ML estimates for possibly hypothetical materials

We ran ML-HSE06 on GeOF₂(0 0 1) surface [No. 4] (from the bulk band edges) and found that its ionisation energy is 11.44 eV. We ran ML-r2SCAN on NaYZrS₄ [No. 10] (remark: without LO-TO splitting) and found that its highest optical phonon frequency at Γ is 325 cm^-1. When ZrRu₄Sn₃ [No. 139] is calculated with ML-r2SCAN, the plasma energy is 2.60 eV. When Cs₁₀Sn₂B₄As₉P [No. 2] is calculated with ML-HSE06, the estimated electronic band gap is 2.11 eV. When ZrCo on amorphous ZrO₂ is calculated with ML-r2SCAN (remark: a learned potential made the glass; this method failed a lab check), the effective gate work function φm,eff is 3.72 eV. When C₁₀H₁₄O₃Mo₂ [No. 4] is calculated with ML-r2SCAN+rVV10, the effective mass (holes) is 16.9 m0. We ran ML-r2SCAN+rVV10 with HSE06 band edges on a Pm3̄m ScPd₃(110) contact on R3m GeTe(112̄0) (remark: this method failed a lab check) and found that its φBn is 0.65 eV. We ran ML-r2SCAN, quasi-harmonic to first order on Y₃BiS₆ [No. 36] and found that its r²SCAN orientation-averaged coefficient of linear thermal expansion at 300 K is 10.6 ×10⁻⁶ K⁻¹.